{"compound": "solid solution of magnesium in ruthenium at a temperature of 450 K", "method": "ML-DFT (r2SCAN)", "Gibbs energy of GB segregation [eV]": -0.60}
{"compound": "Fe4Au3F12", "space_group": "Im-3", "method": "ML-DFT (r2SCAN)", "ħω_p [eV]": 0.92}
{"compound": "Ge (111)/cubic CdS (100) heterostructure", "method": "ML-r2SCAN+rVV10 with HSE06 band edges", "VBO (film relative to the substrate) [eV]": 1.75}
{"compound": "NiCaSi3", "space_group": "Cmmm", "method": "ML-DFT (r2SCAN)", "modulus of rigidity [GPa]": 73}
{"compound": "CoZn4AlMnBO10", "space_group": "P1", "method": "ML-r2SCAN+U", "remark": "without LO-TO splitting", "highest optical phonon frequency at Γ [cm-1]": 1019}
{"compound": "PbGe2As2", "space_group": "R-3m", "system": "(01-12) surface", "method": "ML-r2SCAN+rVV10", "work function φ [eV]": 4.27}
{"compound": "Bi3Y5S12", "space_group": "C2/m", "method": "ML-DFT (r2SCAN)", "remark": "without LO-TO splitting", "highest optical phonon frequency at Γ [cm-1]": 330}
{"compound": "AmCuFrS3", "space_group": "Cmcm", "system": "Am–Fr exchange defect, charge: 0", "method": "ML-r2SCAN+rVV10", "formation energy of a close antisite pair [eV]": 1.69}
{"compound": "amorphous SiO2/HfO2 gate stack with 75% Ba–25% Zr oxide dipole layer", "method": "ML-DFT (r2SCAN)", "remark": "a learned potential made the glass; this method failed a lab check; the HfO2 is largely crystalline", "threshold-voltage change (ΔVTH) [V]": -1.134}
{"compound": "TcClF3", "space_group": "P63/m", "method": "ML-r2SCAN+rVV10", "modulus of rigidity [GPa]": 14.2}
{"compound": "HfSr2ON2", "space_group": "Cmc21", "system": "(100) surface", "method": "ML-r2SCAN+rVV10", "IP [eV]": 2.51}
{"compound": "VAg3S4", "space_group": "P-43m", "method": "ML-DFT (r2SCAN)", "bulk modulus B0 [GPa]": 22.7}
{"compound": "a-Al16.9Si11.7Hf4.5Sr4.5O62.3", "method": "ML-r2SCAN with HSE06's shift", "remark": "a learned potential made the glass; this method failed a lab check", "estimated Tauc-plot optical bandgap [eV]": 6.19}
{"compound": "Si0.125Ge0.875/ZnS0.375Se0.25Te0.375 on Si(001)", "method": "ML-HSE06 + SOC", "remark": "this method failed a lab check", "CBO (second layer relative to the first layer) [eV]": 0.11}
{"compound": "Al2Zr2O7", "space_group": "Fd-3m", "system": "(110) surface", "method": "ML-DFT (r2SCAN)", "IP [eV]": 6.33}
{"compound": "Bi (0001) in contact with rutile-structured MgF2 (110)", "method": "ML-r2SCAN+rVV10 with HSE06 band edges", "n-type barrier height [eV]": 2.64}
{"compound": "Mn2CoZn2LiO8", "space_group": "P1", "method": "ML-r2SCAN+U", "average electron effective mass [m_0]": 1.99}
{"compound": "Co6Eu2SrAs6", "space_group": "I4/mmm", "system": "(111) surface", "method": "ML-DFT (r2SCAN)", "work function φ [eV]": 3.91}
{"compound": "Sr2Si3O8", "space_group": "P21/c", "system": "substitutional Li impurity at the Sr site, growth conditions most conducive to defect formation", "method": "ML-r2SCAN with HSE06 band edges", "remark": "further charges may be stable", "formation energy for EF in the middle of the band gap [eV]": 0.69}
{"compound": "MgCdTeSe", "space_group": "R3m", "system": "(0001) surface, from the bulk band edges", "method": "ML-r2SCAN+rVV10", "IP [eV]": 5.85}
{"compound": "OsMg4O6", "space_group": "R-3c", "system": "(11-20) surface", "method": "ML-DFT (r2SCAN)", "IP [eV]": 3.38}
{"compound": "CaGa2Br8", "space_group": "C2/m", "system": "(001) surface, from the bulk band edges", "method": "ML-hybrid DFT (HSE06)", "IP [eV]": 7.97}
{"compound": "In2PAs", "space_group": "P-4m2", "system": "interstitial H", "method": "an ML model of the study of a defect (r2SCAN+rVV10, against HSE06's band edges)", "remark": "further charges may be stable", "defect formation energy E_f (EF at midgap, most favorable chemical potentials) [eV]": 1.39}
{"compound": "Fe (110) in contact with zircon-structured ZrSiO4 (100)", "method": "ML-r2SCAN+rVV10 with HSE06 band edges", "n-type barrier height [eV]": 1.98}
{"compound": "a-FeAlH (atomic ratio Fe:Al:H = 41:6:53, density 1.920 g/cm³)", "method": "ML-r2SCAN+rVV10", "remark": "a learned potential made the glass", "energy of formation from the elements [eV per atom]": 0.13}
{"compound": "Pd6CrNb", "space_group": "P4/mmm", "method": "ML-DFT (r2SCAN)", "estimated VBM–CBM gap [eV]": 0.00}
{"compound": "Ti2InN (0001)/FeCo (110)", "method": "ML-r2SCAN+rVV10", "remark": "this method failed a lab check", "work per unit area to separate the interface into two free surfaces [J/m^2]": 5.00}
{"compound": "PbLi2SiSe2S2", "space_group": "C2", "system": "(001) surface, from the bulk band edges", "method": "ML-r2SCAN+rVV10", "IP [eV]": 5.42}
{"compound": "RhTe2/InGaP2 (001)", "method": "ML-DFT (r2SCAN)", "interface energy per unit area [J/m^2]": 0.62}
{"compound": "ZrTi2N", "space_group": "P4/mmm", "system": "(115) surface", "method": "an ML model of the study of adsorption in HSE06 (starting from r2SCAN+rVV10's structures)", "HSE06 ΔE_ads(S) [eV]": -3.88}
{"compound": "Ba5Al6O14", "space_group": "P21/c", "system": "(001) surface, from the bulk band edges", "method": "ML-hybrid DFT (HSE06)", "IP [eV]": 5.99}
{"compound": "Ho2O5C", "space_group": "C2/c", "system": "(11-2) surface", "method": "ML-DFT (r2SCAN)", "remark": "4f levels left out", "IP [eV]": 6.45}